trigonal NaPdAlF6 (P-31c), evaluated at temperature T = 300 K / ML-r2SCAN / frequency at which the normalised accumulated lattice thermal conductivity reaches 90% 146 1/cm
BaMg2SbAs (Fmmm), at 300 K / ML-r2SCAN+rVV10 / frequency at which the normalised accumulated lattice thermal conductivity reaches 90% 139 1/cm